formula; symmetry; system; theory; remark; result
TiS3 (001) [P2_1/m]/Bi2Te3 (0001) [R-3m] interface; -; -; ML-r2SCAN+rVV10; this method failed a lab check; work of separation 0.28 J/m²
HfGe4Bi5(101) surface; P4/mmm; -; ML-r2SCAN+rVV10; -; work function 4.15 eV
H10C10NO; P-1; Al(C) center; ML-HSE06 hybrid DFT; further charges may be stable; transition level above valence band (0/-1) 2.39 eV
Ag2KSbS3; P-1; V(S) center, growth conditions giving the lowest defect formation energy; ML-r2SCAN with HSE06 band edges; further charges may be stable; formation energy with Fermi level in mid gap 1.22 eV
ZnPdSr2; Amm2; -; ML-r2SCAN meta-GGA; -; resistivity at 300 K 19.3 μΩ cm
Cd3SrGe4O12(611) surface; Im-3; -; ML-r2SCAN meta-GGA; -; surface energy 1.24 J/m2
non-crystalline SiAsSe (atomic ratio Si:As:Se = 16:12:72); -; -; ML-r2SCAN+rVV10; a learned potential made the glass; density 3.80 g/cm³
NbBiNa2O6; P2_1/c; -; ML-r2SCAN meta-GGA; -; shear modulus 83 GPa
SrMgB2O5; P21/c; F on O's site; ML-DD-RSH-CAM; further charges may be stable; transition level above valence band (+1/0) 6.63 eV
In0.1875Al0.8125As0.75P0.25/Hg0.1875Mg0.8125S on ZnSe(001); -; -; ML-HSE06 + SOC; this method failed a lab check; electron barrier from the first layer into the second -0.37 eV
NiAs-type RhTe(10-10) surface; -; -; ML-r2SCAN meta-GGA; -; work function 4.76 eV
MgBe2Br6; I-42d; -; ML-r2SCAN meta-GGA; -; mean lattice thermal conductivity with one isotope of each element at 300 K by the Boltzmann equation in r2SCAN 0.71 W/(m K)
Nb3Pt on BeTe(110); -; -; ML-r2SCAN meta-GGA; -; interface energy 1.05 J/m²
NZP-type SrZr4P6O24; -; Ho(Zr) center; ML-HSE06 hybrid DFT; "further charges may be stable; 4f levels left out"; transition level above valence band (0/-1) 0.73 eV
Ag2Cs2O2SeS; P4mm; -; ML-r2SCAN meta-GGA; -; electronic permittivity 4.46
GaLa8B7O24; Pm-3m; -; ML-r2SCAN meta-GGA; -; bulk modulus 165 GPa